Estimates, from a fitted model

Columns: ML-estimated highest optical mode frequency [wavenumbers]; ML-estimated Debye temperature [kelvin]; ML-estimated formation enthalpy [eV atom⁻¹]; ML-estimated hardness [GPa]
calcium gadolinium fluoride (Ca0.99Gd0.01F2.0122) is 338, 510, -4.27, 1.8
Sr-Co compound SrCo6 is 294, 338, 0.03, 3.1
tantalum silver fluoride (TaAg2F7) is 673, 148, -2.50, 1.4
barium calcium niobium sulfide (Ba3CaNb2S9) is 450, 269, -1.81, 2.8
NaSeCP is 1536, 181, -0.13, 1.7
Ca2YbPr6SbO15 is 669, 406, -3.42, 9
PbC2Br4Cl4 is 981, 132, -0.44, 0.66
Zn(CO)2 is 1935, 373, -0.88, 4.4